Surrogate-model predictions

According to surrogate r2SCAN+rVV10, the orthorhombic P(010)/tetragonal ScVO4(101) interface has a W_sep of 0.44 J m-2.
According to surrogate r2SCAN+rVV10, the B2 ErMg(111)/tetragonal Ca4As2O(001) interface (remark: this method failed a lab check: work of separation) has a W_sep of 1.25 J m-2.
According to surrogate r2SCAN+rVV10, Pna21 LiB3O5(100) on Pnma ScAlO3(100) has a W_sep of 2.26 J m-2.
According to surrogate r2SCAN+rVV10, the cubic Pd13Te3(111)/c-BN(111)B interface (remark: this method failed a lab check: work of separation) has a W_sep of 2.62 J m-2.